Estimates for ideal, clean interfaces

orthorhombic SrSn(111)/cubic LaRu<sub>2</sub>(110) stack; estimated r2SCAN+rVV10; interfacial work of separation 1.98 J m-2